These calculated values have been blurred a little, so none is exact.

For a system consisting of diffusion of the In_Y-V_Y complex in rhombohedral YOF (triply negative), the approximate r2SCAN three-dimensional diffusion barrier (upper limit) is about 3.70 eV.
This section concerns diffusion of the N_O-V_O complex in ZnO (singly positive), whose three-dimensional diffusion barrier (upper limit) in approximate r2SCAN is 1.90 eV.
The approximate r2SCAN value of the three-dimensional diffusion barrier (upper limit) for Mg migration by the vacancy mechanism in Al2O3 (R-3c, corundum, on Al's site, paired with a vacancy of Al, charge -4) (remark: 1 of the search's elastic bands or relaxations gave no result, which could hide a lower path; The guest and the vacancy have formal charges of one sign, so they may repel, and be kept together only by the definition) is about 2.42 eV.
Within the approximate r2SCAN approximation, the activation barrier for migration along the (0 1 0) plane (upper bound) for F_i diffusion in C54 TiSi2 takes the value 0.74 eV.
The three-dimensional diffusion barrier (upper limit) for Na_i diffusion in monoclinic ZrO2 (singly positive), according to approximate r2SCAN, is about 2.8 eV.
We report the approximate r2SCAN three-dimensional diffusion barrier (upper limit) for Sb_i diffusion in ordered zinc-blende InGaAs2 (singly positive) (remark: The search reached its limit of time before it had tried every likely hop, so a lower path is likelier than usual) as about 1.64 eV.
Entry for Co_i diffusion in polar orthorhombic HfO2 (triply positive) (remark: At the highest saddle the closed shell isn't the lowest electronic state; If the spin changes on the way, to 4 unpaired electrons, the barrier in r2SCAN could be as low as 2.86 eV; If the spin changes on the way, to 4 unpaired electrons, the barrier in HSE06 could be as low as 2.84 eV; If the spin changes on the way, to 2 unpaired electrons, the barrier in r2SCAN in the smaller cell could be as low as 3.11 eV): approximate r2SCAN activation barrier for migration along the (0 1 0) plane (upper bound) = about 4.47 eV.
The approximate r2SCAN value of the three-dimensional diffusion barrier (upper limit) for Si_i diffusion in polar orthorhombic HfO2 (net charge 0) is 1.87 eV.
We report the approximate r2SCAN activation barrier for migration along the (2 0 -1) plane (upper bound) for C migration by the vacancy mechanism in Ga2O3 (C2/m, β-phase, on O's site, paired with a vacancy of O, charge 0) as about 3.07 eV.
In the approximate r2SCAN description of Cr_i diffusion in rutile SnO2 (triply positive, unpaired electrons: 3) (remark: By the program's test, r2SCAN's top is a crossing of two electronic states, and not a smooth saddle), the three-dimensional diffusion barrier (upper limit) is 2.4 eV.
When Cr_i diffusion in AlN (net charge 0) (remark: At the highest saddle the closed shell isn't the lowest electronic state; If the spin changes on the way, to 4 unpaired electrons, the barrier in r2SCAN could be as low as 1.31 eV; If the spin changes on the way, to 4 unpaired electrons, the barrier in HSE06 could be as low as 1.23 eV; If the spin changes on the way, to 2 unpaired electrons, the barrier in r2SCAN in the smaller cell could be as low as 1.58 eV) is treated with approximate r2SCAN, the three-dimensional diffusion barrier (upper limit) is 3.76 eV.
